Estimated by a model fitted to DFT

wurtzite gallium mononitride, $\mathrm{Vac_{Ga}}$-mediated $\mathrm{Ni_{Ga}}$ diffusion, q = -2; ML-r²SCAN; migration barrier: 2.23 eV